Estimated by a model fitted to DFT

Formula  Case  Theory  E_B (neutral) [eV]
ferroelectric orthorhombic HfO2  nearest-neighbor pair of a copper atom at an interstitial site and tellurium at an oxygen site  ML-estimated HSE06  0.74